These calculated values have been blurred a little, so none is exact

According to approximate HSE06, fluorine in place of one oxygen atom next to a vacancy on the oxygen site in θ-Al2O3 has a neutral-state association energy of 1.3 eV.